ML-DFT-r2SCAN gives SrCu3Sn4Bi2W (F-43m) a real part of the relative permittivity at 633 nm of -0.4.